Machine-learning estimates, not calculations

compound; space group; system; method; result
β-Ga2O3; C2/m; C on Ga's site next to a vacancy of O; estimated HSE06 hybrid DFT; E_b for C_Ga^{+1} + V_O^{+2} -> (C_Ga-V_O)^{+3} (positive means attraction) 0.85 eV
wurtzite ZnO; P63mc; Mo-Na pair (Mo_Zn–Na_Zn); ML-predicted HSE06 hybrid DFT; E_b for neutral defects (positive means attraction) 3.08 eV